ML-r2SCAN with HSE06's shift gives (CaO)0.925(P2O5)0.075 glass (remark: a learned potential made the glass; this method failed a lab check) an estimated E_Tauc of 4.82 eV.
ML-r2SCAN+rVV10 with HSE06 band edges gives fluorine replacing selenium in MgCdSe2 (P-4m2) (in the growth that favours it most) (remark: further charges may be stable) a midgap formation energy of 1.23 eV.
ML-r2SCAN predicts that the (0 0 1) surface of MgTiTa2N4 (Pmma) has a work function φ of 3.36 eV.
ML-r2SCAN+rVV10 gives monolayer WSi2N4 on PdTe2 an unrelaxed work of separation W_sep of 0.27 J/m2.
ML-r2SCAN+rVV10 gives In21Sb27Te28Se24 glass (remark: a learned potential made the glass) a mass density of 5.75 g/cm³.
ML-r2SCAN+rVV10 predicts that the (10-10) surface of Rb2In4Te7 (P31c) has a surface energy of 0.36 J/m2.
ML-r2SCAN gives amorphous Sr31Ta30Sb27Al12 oxide (remark: a learned potential made the glass) a ΔE_form of -2.82 eV per atom.
ML-r2SCAN gives Pt5GeB (P63/mmc) a ΔEf of -0.27 eV per atom.
ML-r2SCAN gives Y5TaBe3B4O19 (P-1) an elastic shear modulus of 98 GPa.
ML-r2SCAN gives the (0 0 1) surface of Na3Ce2NpN6 (C2/m) (from the bulk band edges) an E_vac − E_VBM of 2.09 eV.
ML-r2SCAN+rVV10 predicts that bilayer Hf5P2Te4 (remark: this method failed a lab check) has a reversible work of separation per unit interface area of 0.379 J/m2.
ML-r2SCAN+rVV10 with HSE06 band edges gives tetragonal BaO2 (001) deposited on tetragonal Si3Ge (110) [diamond structure (100)] a valence band offset of BaO2 with respect to Si3Ge of -1.03 eV.
ML-r2SCAN predicts that Li3CeFe9P14Ir9 (Amm2) has a ΔEf of -0.59 eV per atom.
ML-HSE06 predicts that La2BiO5 (Pnma) has an estimated VBM–CBM gap of 0.36 eV.
ML-r2SCAN gives Si0.75Mg0.13Sc0.12O1.041N0.513 glass (remark: a learned potential made the glass) an estimated energy gap including band tails of 3.21 eV.
ML-r2SCAN predicts that Ni4Rh3Si (I4/mmm) has an elastic shear modulus of 87 GPa.